According to ML-r2SCAN+rVV10 with HSE06 band edges, a cubic KF(100)/cubic GaSb(110) heterostructure has a valence band offset of KF with respect to GaSb of -4.61 eV.

According to ML-DFT-r2SCAN, ZnSnAs2O7 (P-1) (remark: without LO-TO splitting) has a maximum zone-center phonon frequency (no LO-TO splitting) of 900 cm^-1.

According to ML-DFT-r2SCAN, Li3SnSb3Te6Se (R3) has a G of 14.0 GPa.

At the ML-DFT-r2SCAN level, a neutral B-site vacancy in LaNi3GaB (P6/mmm) (B-rich regime) shows a defect formation energy of 0.82 eV.

At the ML-DFT-HSE06 level, Sr2CaCu2MoO8 (P4/mmm) shows a predicted bandgap energy of 1.87 eV.

At the ML-DFT-r2SCAN level, Ra2B2O5 (P-1) (for T = 300 K) shows a κL (isotopically pure) of 1.05 W m-1 K-1.

According to ML-DFT-r2SCAN, Nb2CuP (P2_1/m) has a ΔHf of -0.65 eV per atom.

According to ML-DFT-r2SCAN, the (11-20) surface of LaSi5 (P6/mmm) has an adsorption energy E_ads of S at the r2SCAN level of -1.72 eV.

According to ML-DFT-r2SCAN, Ca2Mg3ZnGe4O14 (R-3m) has a me* of 0.37 m₀.

According to ML-DFT-r2SCAN, Cs2SnMoO4 (P2/m) has a static relative permittivity of 13.8.

At the ML-r2SCAN+rVV10 with HSE06 band edges level, an orthorhombic Bi2SiO5(110)/tetragonal Cu2ZnGeTe4(001) heterostructure shows a valence band offset of Bi2SiO5 with respect to Cu2ZnGeTe4 of -2.44 eV.

According to an ML model of the study of a defect (r2SCAN, against HSE06's band edges), an interstitial Na atom in CuGaOS (P2_1/c) (remark: further charges may be stable) has a defect formation energy at mid-gap under the most favorable growth conditions of 1.51 eV.

According to ML-RPBE, the (100) surface of CrCoIr2 (Cmcm) has a DFT (RPBE) adsorption energy for H* of -0.58 eV.

According to ML-DFT-HSE06, Ba2SrGe2O7 (I4/mmm) has a predicted bandgap energy of 3.00 eV.

According to ML-DFT-r2SCAN, Ru6Ga5Al (P-3m1) has a G of 104 GPa.

At the ML-DFT (LDA) level, a (30-31)-oriented CaB2C6 surface (P6/mmm) shows a surface energy σ of 1.59 J/m2.

According to ML-r2SCAN+rVV10, a (010)-oriented Y4CuSe3 surface (Cmcm) has a surface energy σ of 0.73 J/m2.

According to ML-DFT-r2SCAN, a (10-10)-oriented Na8Ba3SrMg4(PO4)8 surface (P-3) has a surface energy σ of 0.86 J/m2.

At the ML-DFT-HSE06 level, Ba3NiCa4Re8O24 (P1) shows a predicted bandgap energy of 2.00 eV.

At the ML-r2SCAN+rVV10 level, La5Sc9In6O30 (P1) shows a K0 of 169 GPa.

At the ML-r2SCAN+rVV10 level, Ge40As31Se29 glass (remark: a learned potential made the glass) shows a ΔE_form of -0.01 eV per atom.

According to ML-DFT-r2SCAN, the (12-1) surface of Na3MgNbO5 (P-1) has a surface energy σ of 0.79 J/m2.

At the ML-HSE06 + SOC level, the interface of InxAl1−xAs (x = 0.375) with InxAl1−xAs (x = 0.625) (substrate: InP(001)) (remark: this method failed a lab check) shows a valence band offset of In0.375Al0.625As with respect to In0.625Al0.375As of -0.12 eV.

According to ML-DFT-r2SCAN, the V3Rh/CdS(10-10) metal-semiconductor junction has an interfacial energy of 0.81 J/m2.